Does anyone have the ML-estimated C_12 of Mo3Sb5.48Te1.52 handy?
It's 81 GPa.